Calculated results with some random noise added

Calculations on the Al_Hf-La_Zr pair in HfZrO4 (Pc) (an ordered alloy) with approximate HSE06 (remark: the host may rearrange around Al_Hf–La_Zr(+1); a lower state of Al_Hf–La_Zr(+1) may be missing; Al_Hf–La_Zr(0) can rearrange into a lower defect; the host may rearrange around Al_Hf–La_Zr(0); Al_Hf–La_Zr can rearrange into a lower defect) yield a thermodynamic charge transition level (+1/0) from the valence band of 1.19 eV.
Calculations on As on the Si site paired with substitutional F on the C sublattice in 4H-SiC with approximate HSE06 (remark: at or just beyond a band edge in HSE06) yield a transition level above valence band (+3/+2) of -0.36 eV.
Calculations on the nearest-neighbour pair of Ta substituting for Zr and the O_i defect in monoclinic ZrO2 with approximate HSE06 (remark: Ta_Zr–O_i(-2) is lower with its parts further apart) yield a (-1/-2) level measured from the valence band maximum of 4.85 eV.
Calculations on Hf on Al's site in alpha-Al2O3 (R-3c) with approximate HSE06 yield a E(+1/0) − E_VBM of 6.72 eV.
With approximate HSE06, we obtain for an O_i interstitial in monoclinic HfO2 a +2/+1 ionization level above the VBM of 0.88 eV.
With approximate HSE06, we obtain for a vacant O site next to a V_O vacancy in hexagonal La2O3 a -2/-3 charge-state transition energy above the VBM of 5.1 eV.
With approximate HSE06, we obtain for substitutional Ti on the Ga site next to substitutional Be on the Ga site in beta-Ga2O3 a thermodynamic 0/-1 level above the valence band of 4.4 eV.
With approximate HSE06, we obtain for substitutional carbon on the silicon sublattice next to a fluorine interstitial in α-quartz SiO2 (remark: C_Si–F_i(0) can rearrange into a lower defect; C_Si–F_i can rearrange into a lower defect) a transition level for 0/-2 relative to the VBM of 5.33 eV.
Calculations on Se replacing a S atom next to a vacant Mo site in 2H-MoS2 (P63/mmc) with approximate HSE06 yield a 0/-1 thermodynamic level (from VBM) of -0.03 eV.
With approximate HSE06, we obtain for the N_O-Sb_Sn pair in rutile SnO2 (P42/mnm) (remark: N_O–Sb_Sn(+6) may not be converged; the host may rearrange around N_O–Sb_Sn(+6)) a +6/+1 thermodynamic level (from VBM) of 0.05 eV.
With approximate HSE06, we obtain for a complex of Ge substituting for Y and Zr in place of one Y atom in bixbyite Y2O3 a position of the -1/-2 level above the VBM of 4.5 eV.
With approximate HSE06, we obtain for a complex of an In atom occupying a Si site and a Si_i interstitial in c-Si a transition level above valence band (+1/0) of 1.39 eV.